monolayer MoTe2 on ZrN(100) by ML-r²SCAN+rVV10 with HSE06 band edges (remark: this method failed a lab check) => n-type SBH 0.40 eV
monolayer BiOCl on TaC(100) by ML-r²SCAN+rVV10 with HSE06 band edges (remark: this method failed a lab check) => n-type SBH -0.49 eV